Approximate values from a learned model:

amorphous La10.7Ta8.8Nb7.1Ti5.8O67.5 by ML-r2SCAN+rVV10 (remark: a learned potential made the glass) -> modulus of elasticity 87 GPa
amorphous Zn24.8W6.5Sn5.7Mg3.7O59.3 by ML-r2SCAN+rVV10 (remark: a learned potential made the glass) -> modulus of elasticity 90 GPa
amorphous Ta97Te3 oxide by ML-r2SCAN+rVV10 (remark: a learned potential made the glass) -> modulus of elasticity 91 GPa
amorphous GeAsSe (atomic ratio Ge:As:Se = 12:24:64) by ML-r2SCAN+rVV10 (remark: a learned potential made the glass) -> modulus of elasticity 14 GPa
amorphous Fe69B19Mo12 by ML-DFT (r2SCAN) (remark: a learned potential made the glass; the modulus is about 15% above a fully relaxed glass's) -> modulus of elasticity 173 GPa
amorphous Zr21.9Hf7.2Y5.1O65.8 by ML-r2SCAN+rVV10 (remark: a learned potential made the glass) -> modulus of elasticity 138 GPa
amorphous FeTaB (atomic ratio Fe:Ta:B = 47:11:42) by ML-DFT (r2SCAN) (remark: a learned potential made the glass; the modulus is about 15% above a fully relaxed glass's) -> modulus of elasticity 229 GPa
amorphous Zr12.5Bi11.7Ba7.4Al7.4O61 by ML-r2SCAN+rVV10 (remark: a learned potential made the glass) -> modulus of elasticity 65 GPa
amorphous In–Te–Al–O–N (22.9 at.% In, 14 at.% Te, 1.9 at.% Al, 53.2 at.% O and 8 at.% N) by ML-r2SCAN+rVV10 (remark: a learned potential made the glass) -> modulus of elasticity 76 GPa
amorphous Al74B20Nb6 oxide by ML-r2SCAN+rVV10 (remark: a learned potential made the glass) -> modulus of elasticity 135 GPa
amorphous Si30.8Na2.8B1.4O65 by ML-r2SCAN+rVV10 (remark: a learned potential made the glass) -> modulus of elasticity 63 GPa
amorphous SiTeSe (atomic ratio Si:Te:Se = 9:83:8) by ML-r2SCAN+rVV10 (remark: a learned potential made the glass) -> modulus of elasticity 18 GPa
amorphous Si78Ni13Mg9 oxide by ML-r2SCAN+rVV10 (remark: a learned potential made the glass) -> modulus of elasticity 70 GPa
amorphous SrNiZn (atomic ratio Sr:Ni:Zn = 48:40:12) by ML-DFT (r2SCAN) (remark: a learned potential made the glass; the modulus is about 15% above a fully relaxed glass's) -> modulus of elasticity 27 GPa
amorphous Zn12.9Zr11.3Ga8.5In7.7O59.7 by ML-r2SCAN+rVV10 (remark: a learned potential made the glass) -> modulus of elasticity 110 GPa
amorphous Hf43Si39Ti18 oxide by ML-r2SCAN+rVV10 (remark: a learned potential made the glass) -> modulus of elasticity 100 GPa